Machine-learning estimates, not calculations

| Compound | Space group | System | Method | Remark | Result |
|---|---|---|---|---|---|
| hexagonal boron nitride | P6$_{3}$/mmc | interstitial Co diffusion, charge state +3 | ML-predicted r²SCAN | - | migration barrier 0.74 eV |
| hafnium zirconate | Pc | Se$_{\mathrm{O}}$-V$_{\mathrm{Zr}}$ complex, ordered alloy | ML-HSE | - | complex binding energy (> 0 is attractive) for (Se$_{\mathrm{O}}$–V$_{\mathrm{Zr}}$)$^{4-}$ from Se$_{\mathrm{O}}^{0}$ + V$_{\mathrm{Zr}}^{4-}$ 1.51 eV |
| zincblende zinc monosulfide | F$\bar{4}$3m | interstitial F diffusion, charge state +1 | ML-HSE | - | migration barrier 1.8 eV |
| wurtzite zinc monoxide | P6$_{3}$mc | C$_{\mathrm{O}}$-Mg$_{\mathrm{Zn}}$ complex | estimated HSE | - | complex binding energy (> 0 is attractive) for E$_{F}$ at midgap -0.35 eV |
| hafnium(IV) silicate | I4$_{1}$/amd | Al$_{\mathrm{Hf}}$-Y$_{\mathrm{Hf}}$ complex | ML-estimated HSE | - | complex binding energy (> 0 is attractive) for E$_{F}$ at the CBM -0.19 eV |
| zincblende gallium monophosphide | F$\bar{4}$3m | F$_{\mathrm{P}}$-O$_{\mathrm{P}}$ complex | estimated HSE | - | complex binding energy (> 0 is attractive) for E$_{F}$ at the VBM -0.19 eV |
| wurtzite gallium mononitride | P6$_{3}$mc | C$_{\mathrm{i}}$-Cr$_{\mathrm{i}}$ complex | surrogate HSE | - | complex binding energy (> 0 is attractive) for neutral pair from neutral constituents 2 eV |
| wurtzite beryllium monoxide | - | Mg$_{\mathrm{Be}}$-C$_{\mathrm{i}}$ complex | ML-HSE | - | complex binding energy (> 0 is attractive) for (Mg$_{\mathrm{Be}}$–C$_{\mathrm{i}}$)$^{+}$ from Mg$_{\mathrm{Be}}^{0}$ + C$_{\mathrm{i}}^{+}$ 0.49 eV |
| 4H-carborundum | - | Cl$_{\mathrm{C}}$-N$_{\mathrm{i}}$ complex | ML-HSE | - | complex binding energy (> 0 is attractive) for E$_{F}$ at midgap 1.74 eV |
| diamond-cubic germanium | Fd$\bar{3}$m | Al$_{\mathrm{Ge}}$-O$_{\mathrm{Ge}}$ complex | estimated HSE | - | complex binding energy (> 0 is attractive) for (Al$_{\mathrm{Ge}}$–O$_{\mathrm{Ge}}$)$^{+}$ from Al$_{\mathrm{Ge}}^{-}$ + O$_{\mathrm{Ge}}^{2+}$ 1.57 eV |
| corundum aluminum(III) oxide | R$\bar{3}$c | interstitial Zn diffusion, charge state 0 | surrogate r²SCAN | - | migration barrier 1.47 eV |
| fcc platinum | Fm$\bar{3}$m | interstitial He diffusion | ML-r²SCAN | - | migration barrier 0.5 eV |
| sinoite (disilicon dinitride oxide) | - | Mg$_{\mathrm{Si}}$-Mo$_{\mathrm{Si}}$ complex | ML-estimated HSE | - | complex binding energy (> 0 is attractive) for neutral pair from neutral constituents 3.57 eV |
| diamond-cubic elemental silicon | Fd$\bar{3}$m | diffusion of the Sb$_{\mathrm{Si}}$-V$_{\mathrm{Si}}$ complex, charge state 0 | surrogate HSE | - | migration barrier 1.32 eV |
| hafnium(IV) oxide | Pca2$_{1}$ | Lu$_{\mathrm{Hf}}$-V$_{\mathrm{Hf}}$ complex | ML-predicted HSE | - | complex binding energy (> 0 is attractive) for neutral pair from neutral constituents 0.83 eV |
| zincblende indium monophosphide | - | C$_{\mathrm{P}}$-Ga$_{\mathrm{P}}$ complex | estimated HSE | - | complex binding energy (> 0 is attractive) for neutral pair from neutral constituents 1.19 eV |
| cuprite (red copper oxide) | - | Hf$_{\mathrm{Cu}}$-Li$_{\mathrm{Cu}}$ complex | ML-HSE | - | complex binding energy (> 0 is attractive) for neutral pair from neutral constituents 0.21 eV |
| alpha-quartz silicon(IV) oxide | P3$_{2}$21 | S$_{\mathrm{O}}$-Sc$_{\mathrm{Si}}$ complex | ML-HSE | - | complex binding energy (> 0 is attractive) for E$_{F}$ at midgap 0.35 eV |
| rocksalt titanium(III) nitride | Fm$\bar{3}$m | diffusion of the Lu$_{\mathrm{N}}$-V$_{\mathrm{N}}$ complex | estimated r²SCAN | - | migration barrier 4.09 eV |
| bulk 2H-tungsten(IV) sulfide | P6$_{3}$/mmc | interstitial Hf diffusion, charge state +2 | ML-estimated r²SCAN | - | migration barrier 1.46 eV |
| β-gallium sesquioxide | - | Zn$_{\mathrm{Ga}}$-Cl$_{\mathrm{i}}$ complex | surrogate HSE | shallow levels aren't counted | double donor level (2+/+) below E$_{c}$ 3.74 eV |
| rocksalt magnesium monoxide | - | Li interstitial defect complexed with a vanadium interstitial defect | ML-HSE | - | complex binding energy (> 0 is attractive) for E$_{F}$ at the CBM 0.55 eV |
| rhombohedral lithium metatantalate | R3c | interstitial B diffusion, charge state -1 | ML-r²SCAN | - | migration barrier 1.26 eV |
| TiSi2 | Fddd | Ag migration by the vacancy mechanism, C54, on Si's site, paired with a vacancy of Si | ML-r²SCAN | - | migration barrier 1.43 eV |